ML-r2SCAN+rVV10 with HSE06 band edges gives BaF₂(110) on a CuGaSe₂(101) substrate a valence offset (film less substrate) of -4.1 eV. ML-DFT-HSE06 gives Sb₃S(PS₄)₃ (space group P2₁/m, #11) an estimated band gap of 2.6 eV. ML-DFT-r2SCAN gives Rh2Al (space group I4/mmm) a formation energy of -0.7 eV/atom. ML-r2SCAN+rVV10 predicts that the BeSb₂ (01-18) surface (space group R-3m, #166) has a surface energy of 0.6 J/m2. ML-r2SCAN+rVV10 with HSE06 band edges predicts that the Ru(10-11)/LiI(100) interface (remark: this method failed a lab check) has an electron barrier of 2.3 eV. ML-DFT-r2SCAN gives CsNb₃O₈ (space group Cmcm, #63) a shear modulus of 23 GPa. ML-r2SCAN+rVV10 predicts that C₁₂H₁₂CdN₄O₅S (space group P-1, #2) has a hole mass of 9 m_e. ML-DFT-r2SCAN gives the Mn₈Pd (310) surface (space group I4/mmm, #139) a work function of 3.8 eV. ML-r2SCAN+rVV10 gives C₇H₁₆N₆O₃ (space group P-1, #2) a mean electron effective mass of 6 m_e. ML-r2SCAN+rVV10 with HSE06 band edges predicts that Fm-3m Cu(111) on C2/c Ba2ZnO3(001) (remark: this method failed a lab check) has an electron barrier of 1.7 eV. ML-DFT (LDA) gives Sr4Mn3Ga (space group P4/mmm) a bulk modulus of 32 GPa. ML-r2SCAN+rVV10 predicts that O and Zn on each other's sites in Zn2OSe (space group Cm) (charge: 0) has an energy to exchange two nearby atoms of 6.6 eV.